Rough figures, taken from calculations and perturbed at random

monoclinic HfO2, complex of a C atom occupying an O site and Zr at a Hf site; approximate HSE06; binding energy (positive if they attract) (between neutral defects) 0.05 eV